Estimated by a model fitted to DFT

With surrogate HSE06, we obtain for the C_O-Cu_i pair in rutile GeO2 in P42/mnm (remark: shallow levels aren't counted) a distance of the +2/+1 level below the conduction band of 2.27 eV.
With ML-HSE06, we obtain for substitutional As on the Hf sublattice next to interstitial H in monoclinic HfO2 a binding energy (Fermi level at mid-gap) of 0.2 eV.
With ML-estimated HSE06, we obtain for Mo(i)(+1) in Al2O3 in C2/m (θ-phase) a migration barrier of 0.64 eV.
Calculations on the nearest-neighbour pair of an extra Li atom between lattice sites and a vacant Ga site in β-Ga2O3 in C2/m with ML-predicted HSE06 yield a stabilization energy of the pair in v_Ga(0) + Li_i(+1) → v_Ga–Li_i(+1) of 1.5 eV.
With ML-estimated r2SCAN, we obtain for Cu(i)^+2 in wurtzite GaN a migration barrier of 0.89 eV.
With surrogate HSE06 hybrid DFT, we obtain for Se on O's site next to interstitial vanadium (V, which isn't a vacancy) in α-quartz SiO2 in P3221 an E_b for E_F at midgap (positive = bound) of 0.42 eV.
Calculations on substitutional Al on the Si sublattice next to a Fe atom at an interstitial site in 4H-SiC with ML-estimated HSE06 (remark: shallow levels aren't counted) yield a ε(+1/0) above the valence band maximum of 0.96 eV.
Calculations on the 1NN complex of a single Zr vacancy with one Mo atom in place of a host Zr atom in monoclinic ZrO2 in P21/c with surrogate HSE06 (remark: shallow levels aren't counted) yield a position of the +1/-2 level above the VBM of 1.55 eV.
With ML-HSE06, we obtain for a complex of Ge at an In site and Y substituting for In in zinc-blende InP a binding energy (positive if they attract) (Ge_In(+1) + Y_In(0) → Ge_In–Y_In(+1)) of 0.05 eV.
Calculations on a defect pair of a substitutional N dopant and vanadium at an interstitial site in Si (silicon) with estimated HSE yield a binding energy (positive if they attract) (between neutral defects) of 2.32 eV.
Calculations on the Si_B substitutional defect immediately neighbouring Fe at a site normally held by B in BN in F-43m with surrogate HSE06 (remark: shallow levels aren't counted) yield a transition level above valence band (+1/0) of 3.1 eV.
With ML-predicted HSE06, we obtain for the Li_i-Li_i pair in zinc-blende GaAs in F-43m an energy released by the reaction Li_i(+1) + Li_i(+1) → Li_i–Li_i(+2) of -0.3 eV.